K4Ba4Bi3Sb (Pc); ML-r2SCAN; Young's modulus E: 26.1 GPa
Rh2GeZr (I4/mmm); ML-r2SCAN; phonon contribution to the Helmholtz free energy (T = 298 K): -24 meV atom⁻¹
Er4Mg49Ti3Rh2 (Pmma); ML-r2SCAN; mass per unit volume: 2.86 g/cc
inverse spinel nickel gallate (Imma); ML-r²SCAN+U shifted to the HSE06 gap; predicted absorption onset relative to the band gap: 1.119 eV
In8Al2C3P3 (P-3m1); ML-r2SCAN; reflectance at 550 nm: 42.6 %
FeNi2GeB2P2O14 (P-1); ML-r²SCAN+U; E(lowest non-FM order) − E(FM): -5 meV per magnetic atom
LiTi2AlNiO7 (I-4m2); ML-r2SCAN; vl: 8.46 km/s
NiSn4Au (F-43m); ML-r2SCAN; vl: 3.33 km/s
K2YNb5O15 (P4/mbm); ML-r2SCAN; c-axis electron effective mass: 0.35 m₀
CuGa14AlO24 (P1); ML-r²SCAN shifted to the HSE06 gap; n(0): 1.99
Ba2Ca3Ce2Se3O15 (R3c); ML-r²SCAN+U; saturation magnetic polarisation Js: 0.022 T
Na2HgO2 (I4/mmm), oxygen-site niobium (Nb_O), Δμ at the growth limit of lowest defect ΔHf; ML-r²SCAN with HSE06 band edges (remark: further charges may be stable); formation energy in the +2 charge state with the Fermi level at the valence band maximum: 4.03 eV